At the ML-HSE level, ZnRe2Ni3Hg2F20 [P1] shows a predicted VBM–CBM gap of 2.58 eV.
According to ML-HSE, rhombohedral Sr9Mo3Nb8O36 [R3] has a predicted VBM–CBM gap of 0.92 eV.
At the ML-HSE level, orthorhombic NbP2S6 [Cmcm] shows a predicted VBM–CBM gap of 1.26 eV.
At the ML-HSE level, orthorhombic Y9SiRhSeS7 [Amm2] shows a predicted VBM–CBM gap of 0.00 eV.
At the ML model of an optimally tuned hybrid with spin-orbit coupling level, Na3W2N5 [I41] shows a predicted VBM–CBM gap of 3.33 eV.
At the ML-DD-r²SCANH with spin-orbit coupling level, Cs6MgSe4 [Pm-3m] shows a predicted VBM–CBM gap of 3.61 eV.
According to ML-HSE, rhombohedral Ca3Pt7Zn2 [R-3m] has a predicted VBM–CBM gap of 0.00 eV.
At the ML-HSE level, PtTi2O6 [Pbcn] shows a predicted VBM–CBM gap of 2.95 eV.
According to ML-GW (G0W0 from HSE06), monoclinic AgYbScTe3 [C2/m] has a predicted VBM–CBM gap of 0.71 eV.
At the ML-HSE level, monoclinic YbZn4Ge2P10 [C2/m] shows a predicted VBM–CBM gap of 0.85 eV.
At the ML-HSE level, monoclinic CsKRh6S10 [C2/m] shows a predicted VBM–CBM gap of 1.60 eV.
At the ML-HSE level, LaNi2SnN [Cmcm] shows a predicted VBM–CBM gap of 0.00 eV.